Output of a DFT surrogate (not calculations)

When the (10-10) surface of AgNiAuF6 in P-31c is calculated with ML-r2SCAN+U, the E_vac − E_VBM is 6.9 eV.

When Pt₂Si₃S₃(101̄7) surface in R3̄ is calculated with ML-r2SCAN+rVV10, the E_vac − E_VBM is 5.3 eV.

When SrV₂O₆(001) surface in Pbca is calculated with ML-r2SCAN+rVV10, the E_vac − E_VBM is 7.4 eV.

We ran ML-r2SCAN+rVV10 on In₃AsTe₆(001) surface in P1̄ and found that its E_vac − E_VBM is 5.2 eV.

When the (11-20) surface of VIn3Cl2F3 in P63cm is calculated with ML-r2SCAN+rVV10, the E_vac − E_VBM is 4.2 eV.

We ran ML-r²SCAN on SrNi₃O₄(100) surface in I4/mmm and found that its E_vac − E_VBM is 3.5 eV.

When Ba₂PbTiO₆(211) surface in Fm3̄m is calculated with ML-r²SCAN, the E_vac − E_VBM is 5.7 eV.

When Hg₂O(100) surface in Cmcm is calculated with ML-r2SCAN+D4, the E_vac − E_VBM is 5.5 eV.

We ran ML-r²SCAN on the (11-1) surface of Tl2Ta3NbS11 in C2/c and found that its E_vac − E_VBM is 5.8 eV.

When Ca₂SiSe₄(001) surface in P2₁/m is calculated with ML-r2SCAN+rVV10, the E_vac − E_VBM is 4.7 eV.

When CaBeO₂(110) surface in I4̄2d is calculated with ML-r²SCAN, the E_vac − E_VBM is 4.8 eV.

We ran ML-r2SCAN+U+rVV10 on the (31-2) surface of K2Ti6O13 in C2/m and found that its E_vac − E_VBM is 6.6 eV.

When Li₂MgHfO₄(100) surface in P2/c is calculated with ML-r²SCAN, the E_vac − E_VBM is 5.5 eV.

We ran ML-r2SCAN+rVV10 on the (130) surface of Sr5OSe4 in I4 and found that its E_vac − E_VBM is 4.3 eV.

When La₈GaTa₆TcO₃₂(010) surface in Pc is calculated with ML-r²SCAN, the E_vac − E_VBM is 6.2 eV.

We ran ML-r²SCAN on ThGeO₄(001) surface in P2₁/c and found that its E_vac − E_VBM is 7.1 eV.